Task: estimate the ML-r2SCAN+rVV10 result for GaGeS (R3̄m).
Answer: F_vib(50 K) 37.3 meV per atom

Q: What does ML-r2SCAN meta-GGA give for Rb₂Nb₃AgH₂RhF₁₅ (P1̄)?
A: The F_vib(50 K) is 60.2 meV per atom.

Task: estimate the ML-r2SCAN meta-GGA result for Ga4C2TeO (I-4).
Answer: F_vib(50 K) 57.7 meV per atom

Task: estimate the ML-r2SCAN meta-GGA result for olivine-type LiScSiO₄.
Answer: F_vib(50 K) 83.5 meV per atom

Task: estimate the ML-r2SCAN meta-GGA result for Mg2Ag2Te4SeO15 (Cc).
Answer: F_vib(50 K) 63.6 meV per atom

Task: estimate the ML-r2SCAN meta-GGA result for KAg₃I₄ (Pmm2).
Answer: F_vib(50 K) 9.9 meV per atom

Q: What does ML-r2SCAN meta-GGA give for Ba₃Na₁₂P₈Se₁₈S₈ (I4̄c2)?
A: The F_vib(50 K) is 32.3 meV per atom.

Task: estimate the ML-r2SCAN meta-GGA result for Ag₄Cs₅(BO₃)₃ (C2/c).
Answer: F_vib(50 K) 63.4 meV per atom